A fitted model's guesses for materials that may not exist.

We ran ML-r²SCAN on La2 O1 Se2 in P21/c, #14 (absolute temperature 300 K) and found that its isotopically pure lattice thermal conductivity is 2.38 W/(m K).

We ran ML-r2SCAN+rVV10 on As2 Sr1 in Pmn21, #31 and found that its mean lattice thermal conductivity with one isotope of each element at 300 K by the Boltzmann equation in r2SCAN is 1.21 W/(m K).

When As2 Ca2 Mg1 in Cmc21, #36 is calculated with ML-r2SCAN+rVV10, the mean lattice thermal conductivity with one isotope of each element at 300 K by the Boltzmann equation in r2SCAN is 3.20 W/(m K).

We ran ML-r2SCAN+rVV10 on Ce4 S12 Si3 in R3c, #161 (temperature: 300) and found that its mean lattice thermal conductivity with one isotope of each element at 300 K by the Boltzmann equation in r2SCAN is 0.83 W/(m K).